Estimates for ideal, clean interfaces

Within surrogate r2SCAN+rVV10, I-42d CuInTe2(110) on F-43m SiC(110) is found to have an interface separation energy of 1.4 J m-2.
body-centered tetragonal Pa(110) on orthorhombic RuGa2(010) was studied in surrogate r2SCAN+rVV10 (remark: this method failed a lab check: work of separation), where its interface separation energy equals 3.8 J m-2.